Estimates, from a fitted model

For each compound: ML-estimated band gap [electron volts]; ML-estimated Youngs modulus [GPa]; ML-estimated static dielectric constant
AsGeNaSe4: 1.91 25 14
BaZnGeO4: 4.89 90 9
Li2Al2SnS6: 3.22 47 9
Ca$_2$Si$_{0.98}$In$_{0.02}$O$_4$: 6.55 140 9
Si(SnO$_2$)$_2$: 2.95 65 11
Rb$_{1.54}$Cu$_{0.28}$Ti$_{7.72}$O$_{16}$: 2.89 160 33
Ba$_{20}$H$_{20}$S$_4$Si: 2.05 39 12
Y$_{0.89}$Eu$_{0.11}$H$_3$O$_3$: 5.35 90 12